To the reader: each result here is what a machine-learned model estimates the named functional would give, not a calculation or measurement. Some random noise has been added.

The surrogate HSE06 number for the binding energy (neutral pair relative to its separate neutral parts, positive if bound) of bixbyite Y2O3 with the Si-on-O substitution sitting right next to Zn at an interstitial site is 4.0 eV.
For the first-neighbour pair formed by Pt occupying one B site and Pd substituting for B in BAs (F-43m) (remark: all defects neutral), the defect-pair binding energy expected from surrogate HSE06 is about 1.16 eV.
As for substitutional Zn on the Ti site and Ca substituting for Ti in adjacent positions in the rutile TiO2 lattice, the neutral binding energy (referenced to the two isolated neutral defects, positive if pairing is favoured) with surrogate HSE06 comes out at -0.92 eV.
The table lists the surrogate HSE06 binding energy (neutral pair relative to its separate neutral parts, positive if bound) for Na on the Ga sublattice adjacent to one O atom in place of a host Sb atom in GaSb (F-43m) as 2.3 eV.
Our surrogate HSE06 estimate of the pair binding strength (energy by which the neutral pair lies below its separate neutral constituents) for the Bi_Te substitutional defect in the first coordination shell of the Ru_Cd substitutional defect in CdTe is about 1.8 eV.
For the pairing energy (isolated neutral defects minus neutral pair, positive if bound) of an extra Na atom between lattice sites directly beside an interstitial B atom in SnO, surrogate HSE06 yields 0.6 eV.
The surrogate HSE06 number for the binding energy (drop in energy from two distant neutral defects to one neutral pair) of an extra O atom between lattice sites as a nearest neighbour of As on the Ge sublattice in GeO2 (P42/mnm) is 2.0 eV.
Based on surrogate HSE06, the neutral-pair binding energy (positive when the pair is more stable than its separate neutral parts) for an interstitial Co atom adjacent to the Zr_i defect in quartz-type GeO2 is estimated at about 0.5 eV.
Note on a pair of adjacent defects in SiC (F-43m) comprising interstitial Ag and the Te-on-C substitution: binding energy (neutral pair relative to its separate neutral parts, positive if bound) with surrogate HSE06 is about 0.0 eV.
For Nb at an interstitial site adjacent to an extra Cu atom between lattice sites in HfSiO4, we find the surrogate HSE06 neutral-pair binding energy to be 0.00 eV.
According to surrogate HSE06, the binding energy (separated minus paired, all defects neutral) for Si on the S sublattice directly beside one Ni atom adsorbed on the sheet in monolayer WS2 equals 2.5 eV.
For the pair stabilization energy (energy saved by combining two neutral defects into a neutral complex) for one Zn atom in place of a host Sc atom paired with the Sc vacancy at nearest-neighbour distance in bixbyite Sc2O3, the surrogate HSE06 value is about -1.0 eV.
Going by surrogate HSE06, the pair stabilization energy (energy saved by combining two neutral defects into a neutral complex) for the Zr_i defect and an extra Pd atom between lattice sites side by side in WSe2 (P63/mmc) should be 1.27 eV.
The binding energy (separated minus paired, all defects neutral) that surrogate HSE06 assigns to Mo occupying one Si site next to the N-on-C substitution in 3C-SiC is 2.0 eV.
For a system consisting of a defect pair in wurtzite ZnO with one Al atom in place of a host Zn atom next to interstitial Mo, the surrogate HSE06 neutral complex binding energy is 0.75 eV.
Entry for AlAs (F-43m) containing H at a site normally held by As and the V_Al defect as nearest neighbours: surrogate HSE06 pair binding energy (neutral charge states, negative if unbound) = 2.01 eV.
